* Hf2Nb9 in C2/m: ML-r2SCAN meta-GGA wavelength (dip in reflectance) 495 nm
* dicobalt silicide (100) [Pnma]/cesium bromide (110) [Pm-3m]: ML-r2SCAN+rVV10 with HSE06 band edges (remark: this method failed a lab check) hole barrier 3.6 eV
* GaSrGe in P63/mmc: ML-r2SCAN meta-GGA absorption of a small sphere in water (400 to 700 nm) 12 μm²/μm³
* Ti5PbTe5 in P4/mmm: ML-r2SCANh volume 24 Å³/atom
* ZnTaCN in P3m1: ML-r2SCAN meta-GGA Debye temperature of the mean phonon frequency 697 K
* KAsBrF3 in P-1: ML-r2SCAN meta-GGA electron mass (along c) 2.2 m_e
* Fe2Ta3SbO12 in P-4: ML-HSE06 hybrid DFT reflectance below the gap 0.15
* AlGdO4 in Cmmm: ML-r2SCAN+U and HSE06 elastic constant (C33) 381 GPa
* RuTaCrO6 in C2/c: ML-r2SCAN+U predicted gap slope with log volume 1.2 eV
* SnCo2Zr3YBaSe in P4/nmm: ML-r2SCAN meta-GGA size of the spin polarisation at Fermi level 2 %
* HfMg2O4 in C2/m, absolute temperature 300 K: ML-r2SCAN meta-GGA median speed (heat carriers) 3.4 km/s
* Zr3La2Si4 in P21/c: ML-r2SCAN meta-GGA resistivity times mean free path along best axis 26 ×10⁻¹⁶ Ω m²